Rough figures, taken from calculations and perturbed at random.

The metastable (−3/−2) level relative to the valence band maximum that approximate HSE06 assigns to a pair made of Sc replacing Hf and a missing O atom in polar orthorhombic HfO₂ (Pca2₁) is about 6.04 eV.
Going by approximate r2SCAN+rVV10 with HSE06 band edges, the φBp for P21/c Pd7Se2(001) on C2/m Al2O3(100) (remark: this method failed a lab check: a barrier's change between two metals on one substrate) should be 3.98 eV.
Approximate r2SCAN+rVV10 with HSE06 band edges predicts the φBp for P6₃/mmc Be(0001)/I-42d AgGaTe₂(110) (remark: this method failed a lab check: a barrier's change between two metals on one substrate) to be about 1.5 eV.
The E_seg relative to the bulk for Sb substituting for Si in plane 4 (site 1, 4 Si neighbors) at the a-Ti₀.₃₃Si₀.₆₇/Si interface, sample 3, according to approximate HSE06 with spin–orbit coupling, is -0.42 eV.
Using approximate r2SCAN+rVV10 with HSE06 band edges, we find that the valence band offset (film relative to the substrate) for a film of I-43d Bi₄Ge₃O₁₂(100) on I-42m Cu₂WS₄(001) is -1.82 eV.
The n-SBH change that approximate r2SCAN (VASP, relaxed, force limit: 0.01) assigns to As for Si in the film (site 8, with 7 Ti and 1 Si as neighbours) at a contact of amorphous Ti0.50Si0.50 on Si, sample 1 is 0.06 eV.
In the case of a pair made of O replacing P and a missing P atom in cubic GaP (remark: O_P–v_P(-2) can rearrange into a lower defect; O_P–v_P can rearrange into a lower defect; v_P can rearrange into a lower defect), the association energy for O_P[−1] + v_P[−1] ⇌ (O_P-v_P)[−2] (energy released on pairing) from approximate r²SCAN is 0.77 eV.
In the case of 1L ZrSe₃ contacted by MoSi₂(110) (remark: the sheet didn't stay whole; this method failed a lab check: a barrier's change between two contacts, against spectra), the φBp from approximate r2SCAN+rVV10 with HSE06 band edges is 1.0 eV.
The short answer is that the approximate HSE06 association energy for Fermi level at the conduction band minimum (energy released on pairing) for a pair made of Te replacing P and Zn replacing Ga in 3C-GaP is 0.90 eV.
For a pair made of a missing Al atom and a missing O atom in α-Al₂O₃ (remark: v_Al can rearrange into a lower defect), we find the approximate HSE06 association energy for v_Al[−1] + v_O[+2] ⇌ (v_Al-v_O)[+1] (energy released on pairing) to be about 2.38 eV.
The entry for a Σ19(331) boundary in copper with sulfur replacing the host atom at the spacious site records the approximate r²SCAN segregation energy per point defect as about -0.1 eV.
In approximate HSE06, the association energy for neutral defects (energy released on pairing) associated with a pair made of C replacing P and C replacing P in ZB InP (remark: the host may rearrange around C_P–C_P(0)) is about 1.31 eV.
We consider Be in place of Ge or Si at the interface of Ge on Si(111) (1.95×10¹⁴ per cm²), for which the approximate r²SCAN E(Ge site, 2nd atomic layer of Ge) − E(main interface site) is about -0.05 eV.
At the approximate r²SCAN level, the (+6/+7) level relative to the valence band maximum for C on O's site next to interstitial Ga in beta-Ga2O3 (C2/m) (remark: C_O–Ga_i(+7) may not be converged; C_O–Ga_i(+6) may not be converged) is about 0.33 eV.
